Machine-learning estimates, not calculations

Within estimated r2SCAN+rVV10, CuS2 (100)/ZrN (100) is found to have a work of separation per unit area of 2.1 J/m^2.
Within estimated r2SCAN+rVV10, Pm-3m FeCo(110) on Cmcm CaPtO3(110) (remark: this method failed a lab check: work of separation) is found to have a work of separation per unit area of 3.2 J/m^2.
Within estimated r2SCAN+rVV10, P6/mmm YCu5(10-10) on Cmcm Ta3N5(001) (remark: this method failed a lab check: work of separation) is found to have a work of separation per unit area of 3 J/m^2.
Within estimated r2SCAN+rVV10, TlAlF4 (001)/ScF3 (100) is found to have a work of separation per unit area of 0.2 J/m^2.
YIr2 (100)/BeS (100) was studied in estimated r2SCAN+rVV10 (remark: this method failed a lab check: work of separation), where its work of separation per unit area equals 2 J/m^2.
Within estimated r2SCAN+rVV10, the wurtzite-type AlN (10−10)–Ce (111) interface (remark: this method failed its lab check) is found to have an interface separation energy of 2.4 J/m^2.
Within estimated r2SCAN+rVV10, TbMg (100)/NbAu2 (11-20) is found to have a work of separation per unit area of 3.4 J/m^2.
CoAl (110)/CaSnF6 (01-12) was studied in estimated r2SCAN+rVV10 (remark: this method failed a lab check: work of separation), where its work of separation per unit area equals 0.6 J/m^2.